Estimates from a network trained on simulations for known or invented materials (not first-principles results)

crystal  symmetry  case  functional  remark  result
K24Mo11O45  P1  (12-1) surface  ML-r²SCAN  -  valence band maximum below the vacuum level 4.4 eV
cubic Nb  Pm-3n, cubic  Ga at infinite dilution  ML-r²SCAN  -  dissolution energy from the elemental solute -1.0 eV
Si1−xGex (x = 0.53125)/Si1−xGex (x = 0.0625) (substrate: Si0.75Ge0.25(001))  -  -  ML-HSE06 + SOC  this method failed a lab check  valence-band edge of the first layer above that of the second layer 0.4 eV
triclinic Pd9Mg3Se4S8  P1, triclinic  -  ML-r²SCAN  -  predicted E_gap 0.3 eV
Ca6Bi2AsP  P21/c  O on P's site  ML-DD-RSH-CAM  further charges may be stable  transition level ε(+1/0) measured from the VBM 1.4 eV
VS2–monolayer GaTe interface  -  -  ML-r²SCAN+rVV10 with HSE06 band edges  this method failed a lab check  n-type Schottky barrier height 1.6 eV
Ca2LaInO6  R-3  -  ML-r²SCAN  -  effective mass of electrons 1.4 m₀
Y3AgAl3  C2/m  (110) surface  ML-r²SCAN  -  surface formation energy 1.3 J m-2
Mg3Cd3In  R3  -  ML-r²SCAN  -  predicted E_gap 0.0 eV
GaP(111)A (F-43m)/ZrSi2(010) (Cmcm)  -  -  ML-r²SCAN+rVV10  this method failed a lab check  interfacial work of separation 2.7 J m-2
orthorhombic Be3Au2  Cmcm, orthorhombic  (0 1 0) facet  ML-r²SCAN  -  surface formation energy 1.0 J m-2
Sn21Nd6O26  I4/mmm  -  ML-r²SCAN  4f levels left out  predicted E_gap 0.0 eV
cubic GeC  Pa-3, cubic  (2 1 0) facet  ML-r²SCAN  -  surface formation energy 1.2 J m-2
LaIn3O6  P21/c  -  ML-r²SCAN  -  E_form -2.3 eV atom⁻¹
tetragonal AlGa2SrLiN4  P4_2/m, tetragonal  -  ML-r²SCAN+rVV10  -  effective mass (holes) 1.4 m₀
orthorhombic Al2ZnO4  Pnma, orthorhombic  Al_{i} defect  ML-r²SCAN with HSE06 band edges  further charges may be stable  transition level ε(+1/0) measured from the VBM 5.6 eV
WO3(001) (P4/nmm)/SrZn2P2(0001) (P-3m1)  -  -  ML-r²SCAN+rVV10 with HSE06 band edges  -  valence-band edge of the film above that of the substrate -2.3 eV
melt-quenched amorphous Ge43As57 (at.%)  -  -  ML-r²SCAN+D3  a learned potential made the glass  formation energy per atom (ΔEf) -0.1 eV atom⁻¹
melt-quenched amorphous B0.83Si0.17O0.63N0.63  -  -  ML-r²SCAN  a learned potential made the glass  DC dielectric constant 4.7
hexagonal CdAuAg3Ba  P-6m2, hexagonal  -  ML-r²SCAN  -  elastic shear modulus 22 GPa
Al(Sc) alloy at 550 K  -  -  ML-r²SCAN  -  grain boundary segregation free energy -0.4 eV
P-4m2 AlGaAs2(100) [zincblende (110)] on P-3m1 Pd3P2S8(0001)  -  -  ML-r²SCAN+rVV10  this method failed a lab check  interfacial work of separation 0.2 J m-2
amorphous Al76Nb24 oxide  -  -  ML-r²SCAN with HSE06's shift  a learned potential made the glass; this method failed a lab check  predicted Tauc-plot optical bandgap 4.4 eV
orthorhombic CaSrO2  Pnma, orthorhombic  -  ML-r²SCAN  -  optical permittivity ε_opt 3.5